Estimates for ideal, clean interfaces

C2/m BaBiO₃(111)/F-43m AlSb(110); surrogate r²SCAN+rVV10; work of separation W_sep 2.4 J m-2
Pnma Ni₂Ge(100)/Pnma Pt₃Ge₂(101); surrogate r²SCAN+rVV10; work of separation W_sep 2.4 J m-2
I4/mmm K₂UO₄(001)/Fm-3m NaI(100); surrogate r²SCAN+rVV10; work of separation W_sep 0.4 J m-2
Pm-3n Nb₃Sn(111)/P-3m1 Co₂AlSi₂(0001); surrogate r²SCAN+rVV10; work of separation W_sep 3.9 J m-2
F-43m ZnTe(110) on Pnma SrCaGe(100); surrogate r²SCAN+rVV10; work of separation W_sep 0.8 J m-2
Pnnm FeSe₂(010)/Pm-3m CsBr(110); surrogate r²SCAN+rVV10; work of separation W_sep 0.3 J m-2
Ccce AuSn4(110) on Pm-3m HfRu(110); surrogate r²SCAN+rVV10; work of separation W_sep 2.6 J m-2
P-3m1 Ni₂In₃(01-11)/R-3m Sb(0001); surrogate r²SCAN+rVV10; work of separation W_sep 0.9 J m-2
Al₃Sc(111)/rhombohedral trifluoride-type AlF₃(10−10) interface; surrogate r²SCAN+rVV10 (remark: this method failed a lab check: a work of adhesion's change between two substrates); work of separation W_sep 0.8 J m-2
C2/c Ta6S(001) on I41/amd Sn(110); surrogate r²SCAN+rVV10; work of separation W_sep 3.5 J m-2
P4/mmm FePd(001)/Pnma NiSi(111); surrogate r²SCAN+rVV10; work of separation W_sep 4.2 J m-2
I4/mcm Mo₂B(101)/Fm-3m LiI(111); surrogate r²SCAN+rVV10 (remark: this method failed a lab check: work of separation); work of separation W_sep 1 J m-2
Pm-3m YPt3(110) on R-3m PdCoO2(01-15); surrogate r²SCAN+rVV10; work of separation W_sep 2.6 J m-2
Pm-3m TiRu(100) on Fm-3m K2SnCl6(100); surrogate r²SCAN+rVV10 (remark: this method failed a lab check: work of separation); work of separation W_sep 0.8 J m-2
I4/mmm TiGa3(112) on Cmcm ZrSi2(001); surrogate r²SCAN+rVV10; work of separation W_sep 2.4 J m-2
Fm-3m PbTe(110)/Fd-3m Si(100); surrogate r²SCAN+rVV10; work of separation W_sep 1.2 J m-2
P-3m1 TiS₂(0001)/I4₁/amd ScPO₄(100); surrogate r²SCAN+rVV10; work of separation W_sep 0.3 J m-2
Pm-3m SmRh(100)/P4₃2₁2 Y₂Ge₂O₇(001); surrogate r²SCAN+rVV10 (remark: this method failed a lab check: work of separation); work of separation W_sep 2.1 J m-2
Cmc21 Rb2S3(100) on F-43m GaSb(110); surrogate r²SCAN+rVV10; work of separation W_sep 0.6 J m-2
Fm-3m Th(111) on C2/m TaTe2(20-1); surrogate r²SCAN+rVV10; work of separation W_sep 2 J m-2
Ag(001)/Si-terminated A15-type Mo₃Si(110) interface; surrogate r²SCAN+rVV10 (remark: this method has passed no lab check, and failed one on pairs that react); work of separation W_sep 2.1 J m-2
Pm-3m HoTl(110)/P4₂/mnm MoO₂(100); surrogate r²SCAN+rVV10; work of separation W_sep 2.4 J m-2